Surrogate-model predictions for real and hypothetical materials (not calculations):

[ML-r2SCAN meta-GGA] LaGa₂I₃ (P2₁/m): ε_elec from r2SCAN = 8.0
[ML-r2SCAN meta-GGA] K₂Co₂O(PO₄)₂ (P1̄): electronic part of the relative permittivity (εel) = 3.15
[ML-r²SCAN and r²SCAN+rVV10] MoBSe₃ (P3̄m1): electronic part of the relative permittivity (εel) = 10.7
[ML-r2SCAN meta-GGA] Ti2Mn2O11 (Imm2): ε_elec from r2SCAN = 5.61
[ML-HSE06 hybrid DFT] Rb₂Ga₂Cl₆F₃ (P1̄): electronic part of the relative permittivity (εel) = 2.32
[ML-r²SCANh] BeMo₃O₇ (P6₃): electronic part of the relative permittivity (εel) = 7.00
[ML-r2SCAN meta-GGA] LiInI₂Br₂ (P2₁/c): ε_elec from r2SCAN = 3.56
[ML-HSE06, on the structure from r²SCAN] Rb₃TaNb₂B₆O₁₈ (Pmn2₁): ion-clamped dielectric constant from the HSE06 hybrid functional = 2.87
[ML-r²SCAN and r²SCAN+rVV10] Ag₂MgSnS₄ (Pmn2₁): electronic part of the relative permittivity (εel) = 5.74
[ML-r²SCAN and r²SCAN+rVV10] K₂SrSnCl₆ (P1̄): electronic part of the relative permittivity (εel) = 2.89
[ML-r²SCAN and HSE06] GdLuO₃ (P6₃/mmc): electronic part of the relative permittivity (εel) = 3.75
[ML-HSE06 hybrid DFT] MgSi(SO4)3 (R3c): electronic part of the relative permittivity (εel) = 2.30
[ML-HSE06, on the structure from r²SCAN+rVV10] LiInTe2 (I-42d): ion-clamped dielectric constant from the HSE06 hybrid functional = 6.18
[ML-r²SCAN and r²SCAN+rVV10] Bi7As9O23 (P1): electronic part of the relative permittivity (εel) = 4.95
[ML-HSE06 hybrid DFT] KCdAuS₂ (P2/c): electronic part of the relative permittivity (εel) = 4.68
[ML-r2SCAN meta-GGA] K₂VMo₇S₁₆ (P1): ε_elec from r2SCAN = 9.1
[ML-r2SCAN meta-GGA] YLiTe2 (P-3m1): ε_elec from r2SCAN = 7.52
[ML-r2SCAN meta-GGA] La₃CuSnSe₃ (Cc): electronic part of the relative permittivity (εel) = 13.7
[ML-r²SCAN and r²SCAN+rVV10] Sr₂Be₇P₆ (I4): electronic part of the relative permittivity (εel) = 9.0
[ML-r2SCAN meta-GGA] K₂BaBiH (P4/mmm): ε_elec from r2SCAN = 7.35
[ML-HSE06 hybrid DFT] Zn₃CrN₄ (I4̄2m): electronic part of the relative permittivity (εel) = 7.50
[ML-r²SCAN and HSE06] Sr₂La₂Cu₂Ti₂O₁₁ (P2₁): electronic part of the relative permittivity (εel) = 4.83
[ML-r2SCAN meta-GGA] Ca₂HfO₄ (Pbca): electronic part of the relative permittivity (εel) = 3.74
[ML-r2SCAN meta-GGA] yttrium oxytelluride (Y₂O₂Te) (P4₁32): ε_elec from r2SCAN = 6.21
[ML-HSE06 hybrid DFT] Li₄Lu₂O₅ (Cmmm): electronic part of the relative permittivity (εel) = 3.24
[ML-HSE06, on the structure from r²SCAN] K₃Bi₃Zr₄V₂O₁₈ (P2): electronic part of the relative permittivity (εel) = 4.12
[ML-HSE06 hybrid DFT] Sr₃InGaO₆ (R3̄c): electronic part of the relative permittivity (εel) = 3.66
[ML-HSE06, on the structure from r²SCAN+U] CsNa₃Li₁₂Ge₄O₁₆ (I4/m): electronic part of the relative permittivity (εel) = 2.72
[ML-r2SCAN meta-GGA] Rb₂YMnN₄ (P1): ε_elec from r2SCAN = 5.85
[ML-HSE06, on the structure from r²SCAN+rVV10] CdSiAsP (Cc): ion-clamped dielectric constant from the HSE06 hybrid functional = 9.9
[ML-r2SCAN meta-GGA] Mg₃Mo₂O₉ (P2₁/m): ε_elec from r2SCAN = 2.88
[ML-r2SCAN meta-GGA] CsAgTcSe₃ (P2₁/m): ε_elec from r2SCAN = 8.5